Estimated by a model fitted to DFT

ML-HSE06 gives a hydrogen interstitial beside an As_N substitution in sinoite (Si2N2O) a defect-pair binding energy for As_N(0) + H_i(-1) → As_N–H_i(-1) of 0.56 eV.

ML-predicted HSE06 predicts that Y substituting for Hf immediately neighbouring a vacancy left by a missing Hf atom in monoclinic HfO2 has a neutral complex dissociation energy of 0.96 eV.

ML-estimated HSE06 predicts that an extra, interstitial Ni atom beside Te replacing an O atom in α-Al2O3 (remark: shallow levels aren't counted) has a location of ε(+2/+1) above the valence band edge of 3.03 eV.

estimated HSE06 predicts that a complex of the N interstitial and a single Be atom replacing C at nearest-neighbour separation in 4H-SiC (space group P63mc) has a complex binding energy, Be_C(0) + N_i(+1) → Be_C–N_i(+1) of 3.51 eV.

ML-predicted HSE06 gives substitutional B on the Si sublattice diffusing with a Si vacancy in the +1 charge state in Si (space group Fd-3m) (diamond-cubic) a migration barrier of 2.25 eV.

ML-HSE06 predicts that Al substituting for Ga as a nearest neighbour of the Cu-on-Ga substitution in wurtzite GaN (remark: shallow levels aren't counted) has a ε(-1/-2) referenced to the valence band edge of 1.75 eV.

estimated HSE06 gives Na at a site normally held by Ga adjacent to substitutional Br on the O site in monoclinic Ga2O3 (remark: shallow levels aren't counted) a ε(+1/0) above the valence band maximum of 1.1 eV.

estimated HSE06 gives the Mo_Ga substitutional defect adjacent to Si substituting for Ga in zinc-blende GaAs (space group F-43m) a binding energy (positive if they attract) (Mo_Ga(-1) + Si_Ga(+1) → Mo_Ga–Si_Ga(0)) of 0.35 eV.

ML-estimated HSE06 predicts that As occupying one O site and interstitial H on neighbouring sites in wurtzite ZnO (space group P63mc) has a neutral complex dissociation energy of 2.01 eV.

estimated HSE06 gives Na at an interstitial site next to one As atom in place of a host Si atom in α-quartz SiO2 an energy released by the reaction As_Si(-1) + Na_i(-1) → As_Si–Na_i(-2) of 0.82 eV.

estimated HSE06 predicts that As substituting for Hf with the Na-on-Hf substitution as its nearest neighbour in Hf0.5Zr0.5O2 in hafnia's polar orthorhombic form, with Hf and Zr in alternate (001) planes has a binding energy (attraction positive) for As_Hf(-3) + Na_Hf(-3) → As_Hf–Na_Hf(-6) of -0.87 eV.

ML-HSE06 predicts that the Ga_Ge-Cu_i pair in Ge-I has an energy gain upon Ga_Ge(-1) + Cu_i(+1) → Ga_Ge–Cu_i(0) of 0.41 eV.